Rough figures, taken from calculations and perturbed at random.

If you need the upper bound on the 3D migration barrier for Pᵢ diffusion in bulk 2H-tungsten(IV) sulfide (1- charge state), approximate r²SCAN gives 4.5 eV.
Estimated electron injection barrier for single-layer SnSe/Pd (110) (remark: the sheet didn't stay whole; this method failed a lab check: a barrier's change between two contacts, against spectra) (approximate r2SCAN+rVV10 with HSE06 band edges): 0.60 eV.
Using approximate HSE06, we find that the migration barrier for 3D percolation for Mn migration by the interstitial mechanism in TiO2 (I41/amd, anatase, charge +3, unpaired electrons: 4) is about 1.54 eV.
Method: approximate r2SCAN (VASP, relaxed, spin orbit: False); property: electron SBH shift; structure: Sb for Si in plane 2 (site 4, with 2 Ti and 4 Si as neighbours) at a contact of amorphous Ti0.50Si0.50 on Si, sample 9; value: about 0.0 eV.
Estimated ε(−/0) − Ev for Al replacing B complexed with C replacing N in hexagonal boron nitride (approximate HSE06): 2.8 eV.
For ScNi2 on ZnO(000-1) (remark: this method failed its lab check), the hole injection barrier expected from approximate r2SCAN with HSE06 band edges is 2.83 eV.
The approximate r²SCAN functional places the unrelaxed W_sep for HfO₂ covered by crystalline HfZrN₂ (remark: a learned potential made the glass) at about 1.53 J m-2.
